# Approximate values from a learned model (not simulated directly)

| Compound | Space group | System | Functional | Result |
|---|---|---|---|---|
| Hf4TlS8 | R-3m | - | ML-r2SCAN+rVV10 | heat of formation -1.67 eV atom⁻¹ |
| Rb2BaCr2O8·2H2O | P-1 | (01-1)-oriented surface, from the bulk band edges | ML-r2SCAN | ionization energy 6.71 eV |